Estimates, from a fitted model

# ML-estimated lattice constant a [Å]; ML-estimated Debye temperature [K]; ML-estimated thermal conductivity [W/(m K)]; ML-estimated bulk modulus [gigapascals]
SrC2S2(OF)6 (R-3) = 5.79, 190, 1.25, 8.1
Mg0.66Cr2.34O4 (Fd-3m, No. 227) = 7.4, 630, 8.9, 201
Dy3H12MgNa (R3, No. 146) = 6.6, 440, 2.54, 59
AlCdO4Y (R-3m, No. 166) = 3.68, 470, 4.73, 153
In7Ir2La (I4/mmm, No. 139) = 6.21, 210, 19.2, 84
NdPd2Sn2 (P4/nmm, No. 129) = 4.53, 220, 18.8, 98
Co0.77Mn2.23Ga (F-43m, No. 216) = 6.7, 410, 5.4, 124
FeCa0.2MnCo0.7O4 (Fd-3m, No. 227) = 8.8, 520, 4.48, 165